{"formula": "LiZnBO3", "sg": "P-6", "xc": "ML-r2SCAN+U", "density [g/cm³]": 3.57}